Surrogate-model predictions

## Fm-3m YB$_{12}$(110) deposited on F-43m CdSe(110)
ML-estimated r²SCAN+rVV10 results
remark: this method failed a lab check: work of separation
separation work: 1.29 J/m²

## Rh(001) on Mo2C(101) (ζ-Fe2N structure)
ML-estimated r²SCAN+rVV10 results
remark: this method has passed no lab check, and failed one on pairs that react
ideal work of separation (W$_{sep}$): 4.82 J/m²

## Pm-3m LiTl(110) deposited on Pnnm CaCl$_2$(010)
ML-estimated r²SCAN+rVV10 results
remark: this method failed a lab check: work of separation
separation work: 0.4 J/m²

## P6$_3$/mmc Ti$_3$Al(10-10) deposited on Pnma Co$_2$Si(001)
ML-estimated r²SCAN+rVV10 results
separation work: 4.41 J/m²

## P-3m1 PtSe$_2$(0001) deposited on P2$_1$/c SrNb$_2$O$_6$(011)
ML-estimated r²SCAN+rVV10 results
remark: this method failed a lab check: work of separation
separation work: 0.34 J/m²

## Be(0001) deposited on LiAlO$_2$(100) (γ-LiAlO2 structure)
ML-estimated r²SCAN+rVV10 results
remark: this method failed a lab check: a work of adhesion's change between two substrates
ideal work of separation (W$_{sep}$): 0.45 J/m²

## Pmna PdP$_2$O$_6$(010) deposited on P4/nmm BaZrN$_2$(001)
ML-estimated r²SCAN+rVV10 results
separation work: 1.18 J/m²

## P6$_3$/mmc GaSe(0001) deposited on R-3m CuRhO$_2$(10-14)
ML-estimated r²SCAN+rVV10 results
separation work: 0.3 J/m²